| formula | space group | theory | remark | result |
|---|---|---|---|---|
| TiGa3 on GaAs(001) | - | ML-r2SCAN with HSE06 band edges | this method failed a lab check | electron barrier 0.57 eV |
| tetragonal BeN4P2 | I-42d, tetragonal | ML-r2SCAN, quasi-harmonic to first order | - | mean linear thermal expansion at 300 K by r2SCAN 2.2 10⁻⁶/K |
| ZnxMg1−xSe (x = 0.9375)/In0.875Al0.125As0.4375P0.5625 heterojunction grown on AlAs(001) | - | ML-HSE06 + SOC | this method failed a lab check | electron barrier from the first layer into the second -0.32 eV |
| tetragonal K6Mn3Nb2O21V4 | P-42_1m, tetragonal | ML-HSE | - | estimated band gap 3.02 eV |